Within ML-r2SCAN, WNi14Al (P4/mmm) is found to have a plasma frequency ω_p of 2.8 eV.
Within ML-r2SCAN+rVV10 with HSE06 band edges, the single-layer WSe2/VN(100) interface (remark: this method failed a lab check) is found to have a Schottky barrier height for electrons of 0.4 eV.
Within ML-r2SCAN+rVV10 with HSE06 band edges, oxygen on the bromine site in orthorhombic CsNb4Br11 (Pmma, #51) (growth conditions giving the lowest defect formation energy) (remark: further charges may be stable) is found to have a defect formation energy at mid-gap of 1.0 eV.
the junction between In0.5Al0.5As0.375P0.625 and In0.125Ga0.875As0.25P0.75 (substrate: In0.625Al0.375As(001)) was studied in ML-HSE06 + spin-orbit coupling (remark: this method failed a lab check), where its barrier height for holes going from In0.5Al0.5As0.375P0.625 to In0.125Ga0.875As0.25P0.75 equals -0.4 eV.